# Approximate values from a learned model for known or invented materials

When Ag3PS3 (C2/c) is calculated with ML-r²SCAN+SOC, the spin-splitting strength α in the conduction band is 0.0000 eV Å.